# A fitted model's guesses for real and hypothetical materials (not simulated directly)

* MoB2(01−12)–Li(110) interface: ML-r2SCAN+rVV10 (remark: this method failed a lab check) separation work 2.64 J/m^2
* LaGaO3(010)–Sb(0001) interface: ML-r2SCAN+rVV10 (remark: this method failed a lab check) separation work 1.15 J/m^2
* 4H-structured SiC(10−10)–Sc(0001) interface: ML-r2SCAN+rVV10 (remark: this method failed a lab check) separation work 4.18 J/m^2
* ZrC(001)–Pd(111) interface: ML-r2SCAN+rVV10 (remark: this method failed a lab check) separation work 3.24 J/m^2
* anatase-structured TiO2(101)–AgMg(110) interface: ML-r2SCAN+rVV10 (remark: this method failed a lab check) separation work 1.12 J/m^2
* AlF3(11−20)–Au(001) interface: ML-r2SCAN+rVV10 (remark: this method failed a lab check) separation work 0.26 J/m^2
* B-terminated VB2(0001)–Zn(0001) interface: ML-r2SCAN+rVV10 (remark: this method failed a lab check) separation work 1.84 J/m^2
* YAlO3(010)–Mo(110) interface: ML-r2SCAN+rVV10 (remark: this method failed a lab check) separation work 2.57 J/m^2
* LiTaO3(11−20)–Al(001) interface: ML-r2SCAN+rVV10 (remark: this method failed a lab check) separation work 1.26 J/m^2
* HfC(001)–Pd(001) interface: ML-r2SCAN+rVV10 (remark: this method failed a lab check) separation work 3.36 J/m^2
* polar orthorhombic hafnia-structured ZrO2(100)–CuAu(101) interface: ML-r2SCAN+rVV10 (remark: this method failed a lab check) separation work 0.85 J/m^2
* Sb2O3(100)–CoAl(110) interface: ML-r2SCAN+rVV10 (remark: this method failed a lab check) separation work 0.59 J/m^2